formula, symmetry, system, functional, remark, result
monoclinic lead metastannate, C2/m, "substitutional Cd impurity at the Pb site (Cd_Pb), in the growth limit that most favours this defect", ML-r²SCAN with HSE06 band edges, further charges may be stable, formation energy with Fermi level in mid gap 0.60 eV
triclinic CrCu₂F₁₄FeMg, P1̄, -, ML-r²SCAN+U, -, electron effective mass 7.3 m_e